Surrogate-model predictions

[ML-estimated r2SCAN+rVV10] Cu3Au(111) on a rock salt-type HfC(001) substrate (remark: this method has passed no lab check, and failed one on pairs that react): work of separation = 2.3 J/m^2
[ML-estimated r2SCAN+rVV10] P-3m1 Ag2F(01-11) on Pm-3m ScF3(110) (remark: this method failed a lab check: work of separation): work of separation = 0.5 J/m^2
[ML-estimated r2SCAN+rVV10] La(111) on Mo2B(101) (CuAl2 structure) (remark: this method has passed no lab check, and failed one on pairs that react): work of separation = 3.2 J/m^2
[ML-estimated r2SCAN+rVV10] Cmc2_1 BaMgF4(010) with a R-3m NaInSe2(11-20) overlayer: work of separation = 0.6 J/m^2